neptunium sulfide NpS$_{2}$ (I4$_{1}$/a) / ML-DFT (r2SCAN) / electron polaron mass: 2.68 m_0
Li20PI2N3Cl6 (P21) / ML-DFT (r2SCAN) / electron polaron mass: 0.68 m_0
AgAl$_{3}$As$_{2}$S$_{2}$ (P$\bar{4}$m2) / ML-r2SCAN+rVV10 and r2SCAN / electron polaron mass: 0.286 m_0
lithium barium antimonide LiBaSb (P6$_{3}$/mmc) / ML-r2SCAN+rVV10 and r2SCAN / electron polaron mass: 0.52 m_0
B$_{5}$F$_{3}$O$_{7}$Sr (Cmc2$_{1}$) / ML-DFT (r2SCAN) / electron polaron mass: 1.07 m_0
sodium dysprosium oxide NaDyO$_{2}$ (R$\bar{3}$m) / ML-DFT (r2SCAN) / electron polaron mass: 0.79 m_0
Sc14In3BiTe7Se20 (P1) / ML-DFT (r2SCAN) / electron polaron mass: 1.11 m_0
BrMoO$_{4}$Y (C2/m) / ML-DFT (r2SCAN) / electron polaron mass: 3.46 m_0
GdCuSnS3 (P-1) / ML-DFT (r2SCAN) / electron polaron mass: 1.40 m_0
CsH$_{6}$K$_{2}$N$_{3}$ (R$\bar{3}$c) / ML-DFT (r2SCAN) / electron polaron mass: 0.99 m_0
Ge$_{3}$P$_{3}$Rb (Pmc2$_{1}$) / ML-DFT (r2SCAN) / electron polaron mass: 0.46 m_0
indium aluminum chloride InAl$_{2}$Cl$_{9}$ (P321) / ML-DFT (r2SCAN) / electron polaron mass: 1.89 m_0
BaZr2O5 (Pnma) / ML-DFT (r2SCAN) / electron polaron mass: 2.84 m_0
La2HgSe2S2 (Fd-3m) / ML-r2SCAN+rVV10 and r2SCAN / electron polaron mass: 0.195 m_0
S$_{18}$Se$_{7}$Sn$_{3}$SrTl$_{6}$ (P$\bar{3}$) / ML-r2SCAN+rVV10 and r2SCAN / electron polaron mass: 0.49 m_0
Cr4Cd2SiSnO12 (I41/acd) / ML-DFT (r2SCAN) / electron polaron mass: 0.75 m_0
barium strontium calcium selenide BaSr$_{2}$CaSe$_{4}$ (P1) / ML-r2SCAN+rVV10 and r2SCAN / electron polaron mass: 0.65 m_0
Ba2IrO5 (Pnma) / ML-DFT (r2SCAN) / electron polaron mass: 4.4 m_0
ScO2 (I41/a) / ML-DFT (r2SCAN) / electron polaron mass: 5.1 m_0
copper technetium oxide Cu$_{4}$Tc$_{2}$O$_{9}$ (Pbam) / ML-DFT (r2SCAN) / electron polaron mass: 3.25 m_0
barium calcium titanium oxide BaCa$_{2}$Ti$_{3}$O$_{9}$ (P$\bar{1}$) / ML-DFT (r2SCAN) / electron polaron mass: 5.6 m_0
La4ScN5 (I4) / ML-DFT (r2SCAN) / electron polaron mass: 0.46 m_0
Ca3SnSb3As3S13 (P21) / ML-r2SCAN+rVV10 and r2SCAN / electron polaron mass: 0.87 m_0
BaBrF (P4/nmm) / ML-r2SCAN+rVV10 and r2SCAN / electron polaron mass: 1.11 m_0
trisodium arsenide (Cmcm) / ML-r2SCAN+rVV10 and r2SCAN / electron polaron mass: 0.119 m_0
Zn2Al2Se3S2 (P-3m1) / ML-r2SCAN+rVV10 and r2SCAN / electron polaron mass: 0.340 m_0
sodium germanide Na$_{2}$Ge$_{2}$ (P$\bar{6}$2m) / ML-r2SCAN+rVV10 and r2SCAN / electron polaron mass: 0.393 m_0
P$_{4}$Se$_{3}$Si$_{2}$ (C2/c) / ML-r2SCAN+rVV10 and r2SCAN / electron polaron mass: 0.66 m_0
strontium zirconium oxide Sr$_{2}$Zr$_{3}$O$_{8}$ (C2/m) / ML-DFT (r2SCAN) / electron polaron mass: 3.08 m_0
KBiS2 (P21/c) / ML-r2SCAN+rVV10 and r2SCAN / electron polaron mass: 0.76 m_0
Ca2Al2GeO7 (P-421m) / ML-DFT (r2SCAN) / electron polaron mass: 0.80 m_0
AsCa$_{3}$Li$_{3}$Sb$_{2}$ (P6$_{3}$/mmc) / ML-r2SCAN+rVV10 and r2SCAN / electron polaron mass: 0.49 m_0